A fitted model's guesses for possibly hypothetical materials (not calculations)

1. Ba2 Ca1 Mg16 Sr7 V1 (P$\bar{6}$m2): ML-DFT (r2SCAN) stiffness coefficient c$_{11}$ 42 GPa